ML-r²SCAN+rVV10 gives the (001) surface of CuGaSnTe4 in I-4 (from the bulk band edges) an electron affinity χ of 4.5 eV. ML-r2SCAN gives tetragonal Ru2GeB2 in #139 an ε2^inter(3 eV) of 20. ML-r²SCAN+U predicts that monoclinic Mn4TiO8 in #12 has a d(log moment)/d(log volume) of 0.2. ML-r2SCAN gives tetragonal ScNiRu2C in #123 a light transmittance τv of a 10 nm layer of 18 %. ML-r2SCAN predicts that orthorhombic ZnCoInS4 in #74 has a spacing between the uppermost valence band and the next one of like spin of 0.01 eV. ML-r²SCAN+rVV10 predicts that bismuth(0001) on top of scandium phosphate (100) (remark: this method failed a lab check) has a work of adhesion (limited to the metal's work of cohesion) of 0.29 J/m^2. ML-r2SCAN gives tetragonal PbIn2O4 in #132 a hole effective mass along the c axis of 2.4 m_0. ML-LDA gives tetragonal BiSF in #129 a tensile modulus of 101 GPa. ML-r2SCAN predicts that monoclinic Cd2AlAsO6 in #15 has a phonon free energy Fph(200 K) of 62 meV/atom. ML-r²SCAN+rVV10 gives cubic Mn2Fe3Cu5Sb5 in #225 a phonon free energy Fph(100 K) of 22 meV/atom. ML-r²SCAN+rVV10 predicts that NaLiFe3SbTe4 in Amm2 has a predicted direct gap Eg^dir of 0.5 eV. ML-r²SCAN+rVV10 gives C2/m HgCdO2(100) on Pm-3m Pd3Sn(111) a shortest nearest-neighbour distance across the interface of 2.2 Å.